Machine-learning estimates, not calculations

Crystal	Theory	Remark	Ideal work of separation [J m-2]
Zr3Ge(100) [P4_2/n] deposited on ZnS(100) [F-43m]	surrogate r2SCAN+rVV10	this method failed a lab check: work of separation	2.4
Nb2C(100) [Pnma] deposited on Ta5N6(0001) [P6_3/mcm]	surrogate r2SCAN+rVV10	-	4.4
VB2(10-11) [P6/mmm] deposited on PtCoO2(11-20) [R-3m]	surrogate r2SCAN+rVV10	-	2.5
Ru4Si3(001) [Pnma] deposited on BaCu2Se2(100) [Pnma]	surrogate r2SCAN+rVV10	this method failed a lab check: work of separation	2.6